Estimates, from a fitted model

# ML-estimated compression modulus [gigapascals]; ML-estimated Young's modulus [GPa]; ML-estimated Debye temperature [K]; ML-estimated point of fusion [kelvins]
intermetallic Pr3Ga13Pd4: 100 114 290 1200
intermetallic Zr2.1Ni2Al0.9: 140 142 340 1500
AsCeNi: 90 116 280 1600
rubidium potassium nickel arsenide (Rb1.94K0.06NiAs2): 23 28.9 170 1000
zinc nickel fluoride (ZnNi3F8): 110 117 450 1400
tantalum germanide (Ta3Ge2): 210 262 350 2400
magnesium iron tin oxide (MgFeSn2O6): 170 196 510 1800
Sc2Ge2O7: 160 185 560 1900
sodium nickel arsenide (NaNiAs): 49 58 260 1100
intermetallic Be0.6Mg0.4: 69 126 730 1300
cubic Sm1.96B0.04Sn2O7 (Fd-3m): 200 237 500 2200
ruthenium chromium boride (Ru0.8Cr0.2B2): 280 400 730 2000
lanthanum zirconium tin oxide (La2Zr1.8Sn0.2O7): 160 212 490 2400
intermetallic SrDy: 21 27.5 150 1200
Y0.9Er0.1 (P63/mmc): 41 62 230 1600
Fe(BiS2)2: 40 49.7 210 1100
ZnGeO2: 66 80 330 1200
intermetallic SnZn2: 57 66 250 600
Ga(PO3)3: 35 68 440 1000
LaFe3TeO8: 120 124 390 1500
CrH10Si2S2Cl2O3: 14 21.8 270 510
intermetallic Cr7Al: 170 266 570 1800
intermetallic KCo3: 58 66 250 1100
Fe3O8F2: 26 44.0 310 540